Approximate values from a learned model for known or invented materials (not simulated directly):

| crystal | symmetry | case | functional | remark | result |
|---|---|---|---|---|---|
| PdSiSe | P213 | - | ML-HSE06 | - | predicted band gap 0.54 eV |
| Ba0.5Ca0.5Zr0.25Sn0.75O3/PbZr0.5Ti0.5O3 heterostructure, coherently strained to (001)-oriented SrZrO3 | - | - | an ML model of a dielectric-dependent hybrid + spin-orbit coupling | this method failed a lab check | hole barrier from the first layer into the second -1.49 eV |
| interface between a-Zr0.6La0.4O1.8 and ML MoS2 | - | - | ML-r2SCAN with hybrid band edges | a learned potential made the glass; this method failed a lab check | electron barrier 3.05 eV |
| ordered Mg0.25Zn0.75S | P-43m, no. 215 | Li atom occupying a Zn lattice site (Li_{Zn}) | ML-r2SCAN with HSE06 band edges | further charges may be stable | transition level above valence band (0/-1) 0.51 eV |